Formula	Symmetry	Method	F$_{vib}$ including zero-point energy at 100 K [meV atom⁻¹]
C15H16O3S	Pc	ML-r2SCAN meta-GGA	207.0
Zr2Co5AlB2	P4/mbm	ML-r2SCAN meta-GGA	50.4
Mn$_{2}$NiGe$_{2}$	#26	ML-r2SCAN meta-GGA	29.2
Mn$_{3}$Ir$_{3}$O$_{11}$	#201	ML-r2SCAN meta-GGA	69.0